Estimated by a model fitted to DFT

{"formula": "Fd-3m Si(100) on F-43m GaAs(110)", "xc": "ML-predicted r2SCAN+rVV10", "W_sep [J m⁻²]": 1.79}